According to ML-r²SCAN, CuHf3Ta2 (No. 123) has a sunlight absorbed by an opaque piece of 36.4 %.